Surrogate-model predictions

Formula & Case & Functional & Remark & 0/-1 thermodynamic level (from VBM) [eV] \\
\hline
β-SiC & F atom occupying a Si site paired with In in place of one C atom & estimated HSE06 & shallow levels aren't counted & 2.07 \\